Compound  Method  Remark  Ec − EF at the interface [eV]
TaV2 contact to CdS (0001)  ML-r²SCAN with HSE06 band edges  this method failed a lab check  -0.2
Rh2P contact to CdZnTe2 (001)  ML-r²SCAN with HSE06 band edges  this method failed a lab check  0.8